Estimates, from a fitted model

# ML-estimated H_V [gigapascals]; ML-estimated melting temperature [K]; ML-estimated bulk modulus [GPa]; ML-estimated highest zone-centre phonon frequency [cm-1]
Sr2Y2Ni5O10: 8.1, 2002, 131, 668
Al6N: 4.84, 1024, 93, 592
Mn2.15Ir5B1.94P0.06: 6.7, 1775, 265, 520
Ir5Si3: 13.2, 1884, 278, 447
PtICl: 1.14, 697, 20.5, 316
RhS4GeAg: 3.47, 1151, 79, 414
Rb3Nb5O14: 5.9, 1582, 91, 935
KCr2In3H6O14: 3.72, 902, 40.6, 2202
MnSi6: 9.9, 1270, 127, 478
LuSi4: 7.4, 1299, 98, 441
I2O3: 2.95, 614, 29.0, 720
La0.95Ce0.05Ta2Si2: 9.1, 2291, 127, 413
ZrMnNbVO: 8.9, 1891, 176, 475
Cd5P3O12F: 4.09, 1529, 99, 1153
BaGa2Ge2Se6S2: 3.20, 1118, 32.3, 381
BaHfScTiNbC5: 15.7, 2623, 155, 783
HfNbMoTiVC5: 26.7, 2775, 267, 723
YGe4: 3.19, 1047, 77, 243
PrMn2Al2: 4.61, 1433, 74, 324
Ti17Si31 (P-4n2, tetragonal): 9.8, 1766, 147, 433
BSb0.9V0.1O4: 8.4, 1271, 70, 1245
Ni5Si: 4.74, 1507, 206, 362
BiAgZrS4: 1.68, 1258, 57, 348
Hf3Nd2Si5: 8.9, 2229, 118, 415